Formula & Space group & Functional & Result \\
\hline
Al₃La₇ & Immm & ML-r²SCAN & Drude plasma energy ħΩ_p 2.24 eV \\
YIn3O3 & P4/nmm & ML-r²SCAN & Drude plasma energy ħΩ_p 3.79 eV \\
Ru₂Ti₅ & P6₃/mmc & ML-r²SCAN & Drude plasma energy ħΩ_p 2.17 eV \\
Cu2AsS4 & I-42m & ML-r²SCAN & Drude plasma energy ħΩ_p 2.29 eV \\
LuNiSi & Pnma & ML-r²SCAN & Drude plasma energy ħΩ_p 3.75 eV \\
AlSTi₂ & Cmcm & ML-r2SCAN+rVV10 & Drude plasma energy ħΩ_p 3.29 eV \\
HfFe6Ga2Sn4 & P6/mmm & ML-r²SCAN & Drude plasma energy ħΩ_p 2.26 eV \\
La2Au3AlAs4 & P-4m2 & ML-r²SCAN & Drude plasma energy ħΩ_p 3.58 eV \\
B₄LaMgNi₆ & Pmmm & ML-r²SCAN & Drude plasma energy ħΩ_p 3.49 eV \\
CuS₁₀Ti₅ & P1̄ & ML-r²SCAN & Drude plasma energy ħΩ_p 2.10 eV \\
Ba7Pd4Pt & Cm & ML-r²SCAN & Drude plasma energy ħΩ_p 1.97 eV \\
FeSi₆Y₅ & Immm & ML-r²SCAN & Drude plasma energy ħΩ_p 1.95 eV \\
AuIn₄Sn₂Te & Cmcm & ML-r²SCAN & Drude plasma energy ħΩ_p 4.78 eV \\
Fe₂S₉SnSr₃ & P3̄m1 & ML-r2SCAN+U & Drude plasma energy ħΩ_p 1.79 eV \\
Cu₂MgPt₁₀ & Fmmm & ML-r²SCAN & Drude plasma energy ħΩ_p 4.88 eV \\
GaPt₂RhW₂ & Pmc2₁ & ML-r²SCAN & Drude plasma energy ħΩ_p 3.34 eV \\
Ag₈ScZn₄ & I4/mmm & ML-r²SCAN & Drude plasma energy ħΩ_p 5.42 eV \\
Al₃AuGe₆W₈Y & P4/nmm & ML-r²SCAN & Drude plasma energy ħΩ_p 2.89 eV \\
FeN₄OPb₃Zr₉ & Cmcm & ML-r²SCAN & Drude plasma energy ħΩ_p 2.73 eV \\
DyP₂Pd₂ & I4/mmm & ML-r2SCAN, from the Fermi surface & mean plasma energy ħω_p 4.48 eV \\
B₂HoOs & Im3̄m & ML-r²SCAN & Drude plasma energy ħΩ_p 2.86 eV \\
GeSc₆Se₃Si₂ & C2/m & ML-r²SCAN & Drude plasma energy ħΩ_p 2.42 eV \\
ScTiAsP & P4mm & ML-r²SCAN & Drude plasma energy ħΩ_p 3.87 eV \\
CuGe₂IrSr & I4̄m2 & ML-r²SCAN & Drude plasma energy ħΩ_p 4.68 eV \\